Surrogate-model predictions for materials that may not exist.

compound; space group; case; theory; remark; result
Nb4C2Sn; R-3m, rhombohedral; -; ML-r²SCAN; -; interband ε2 (1.25 eV) 36.3
SrPt2Zr7; I4/mmm; -; ML-r²SCAN; -; reflectance (650 nm) 58.0 %
Pd5BiSi; P4/mmm, tetragonal; -; ML-r²SCAN; -; interband ε2 (0.5 eV) 47
NbH10C4ON2Cl3; P1; -; ML-r²SCAN; -; r2SCAN gap without the coupling 2.61 eV
ScAlIrO6; P-31c, trigonal; -; ML-r²SCAN; -; hole mass (in the ab plane) 3.10 m_e
HgInPSe; R3m, rhombohedral; -; ML-r2SCAN+rVV10; -; estimated least direct gap with spin-orbit coupling 0.16 eV
K5SnSb3Pb2; Pnma, orthorhombic; -; ML-r2SCAN+rVV10 shifted to the HSE06 gap; -; onset of direct absorption at 10 per μm 1.59 eV
HfPtSn; F-43m; -; ML-r²SCAN; -; refractive index 3.84
CsSrP; Pnma, orthorhombic; at 300 K; ML-r²SCAN; -; isochoric heat capacity 1.08 MJ/(m³ K)
Dy4VC3O12; R3, rhombohedral; -; ML-r²SCAN; -; total infrared intensity 17237 km/mol
Si0.83Sr0.17Ox glass; -; -; ML-r2SCAN+rVV10; a learned potential made the glass; mean bond length 1.865 Å
ZnCu8SiSn3Mo3Se16; P-1, triclinic; -; ML-r2SCAN+rVV10; -; universal anisotropy index 0.88